MgInGaF6 in P312 / ML-r²SCAN / static dielectric constant 12.5
Nb in Im-3m, dilute Ta solute / ML-r²SCAN / heat of solution from its element -0.01 eV
Ta2Mo2O11 in R-3m, rhombohedral / ML-HSE / estimated band gap 4.00 eV
rhombohedral Ag3AsSe3 (11-20)/tetragonal Cu2ZnSnS4 (001) junction / ML-r²SCAN+rVV10 (remark: this method failed a lab check) / work of separation 0.81 J/m²